Q: What does an ML model of the study of a defect (r2SCAN, against HSE06's band edges) give for Ge at the Bi position (GeBi) in orthorhombic bismuth niobium oxide (BiNbO₄) [Pnna] (remark: further charges may be stable)?
A: The ΔH_f of the defect at E_F = E_VBM + E_g/2 in its most favorable growth limit is 1.46 eV.

Task: estimate the ML-r2SCAN with HSE06 band edges result for Co at the Cd position (CoCd) in tetragonal AgCuCdSiSe₄ [I4̄] (optimal growth conditions for forming the defect) (remark: further charges may be stable).
Answer: formation energy ΔE_f with the Fermi level at the center of the bandgap 0.36 eV

Task: estimate the ML model of the study of a defect (r2SCAN, against HSE06's band edges) result for an interstitial Pt atom (Ptᵢ) in triclinic CuGe₁₂Si₁₆P₃ [P1] (remark: further charges may be stable).
Answer: ΔH_f of the defect at E_F = E_VBM + E_g/2 in its most favorable growth limit 2.19 eV

Task: estimate the ML-r2SCAN with HSE06 band edges result for an interstitial H atom (Hᵢ) in monoclinic titanium palladium aluminum antimonide (Ti₂Pd₂AlSb) [C2/m] (optimal growth conditions for forming the defect) (remark: further charges may be stable).
Answer: formation energy ΔE_f with the Fermi level at the center of the bandgap 1.00 eV

Task: estimate the ML-r2SCAN with HSE06 band edges result for Cl at the O position (ClO) in cubic TbTiGeBiO₇ [Fd3̄m] (optimal growth conditions for forming the defect) (remark: further charges may be stable).
Answer: formation energy ΔE_f with the Fermi level at the center of the bandgap 2.63 eV

Q: What does ML-r2SCAN+rVV10 with HSE06 band edges give for F at the S position (FS) in orthorhombic Nb₂PS₁₀ [P2₁2₁2] (optimal growth conditions for forming the defect) (remark: further charges may be stable)?
A: The formation energy ΔE_f with the Fermi level at the center of the bandgap is 1.26 eV.

Task: estimate the ML model of the study of a defect (r2SCAN, against HSE06's band edges) result for an interstitial H atom (Hᵢ) in orthorhombic Zn₈B₁₂O₂₅ [Amm2] (remark: further charges may be stable).
Answer: ΔH_f of the defect at E_F = E_VBM + E_g/2 in its most favorable growth limit 1.17 eV

Q: What does an ML model of the study of a defect (r2SCAN, against HSE06's band edges) give for Se at the N position (SeN) in orthorhombic scandium aluminum nitride (ScAl₃N₄) [Amm2] (remark: further charges may be stable)?
A: The ΔH_f of the defect at E_F = E_VBM + E_g/2 in its most favorable growth limit is 1.38 eV.

Q: What does ML-r2SCAN with HSE06 band edges give for Si at the B position (SiB) in rhombohedral Sr₆ScAl(BO₃)₆ [R3̄] (optimal growth conditions for forming the defect) (remark: further charges may be stable)?
A: The formation energy ΔE_f with the Fermi level at the center of the bandgap is 0.61 eV.

Q: What does ML-r2SCAN+rVV10 with HSE06 band edges give for Br at the Se position (BrSe) in trigonal InSiSe₃ [P3̄1m] (optimal growth conditions for forming the defect) (remark: further charges may be stable)?
A: The formation energy ΔE_f with the Fermi level at the center of the bandgap is 0.22 eV.

Q: What does ML-r2SCAN with HSE06 band edges give for O at the F position (OF) in monoclinic scandium indium fluoride (ScInF₄) [C2/c] (optimal growth conditions for forming the defect) (remark: further charges may be stable)?
A: The formation energy ΔE_f with the Fermi level at the center of the bandgap is 0.14 eV.

Q: What does ML-r2SCAN with HSE06 band edges give for Au on Si's site in Sc3AuSiS7 [P63] (in the growth that favours it most) (remark: further charges may be stable)?
A: The formation energy ΔE_f with the Fermi level at the center of the bandgap is 2.13 eV.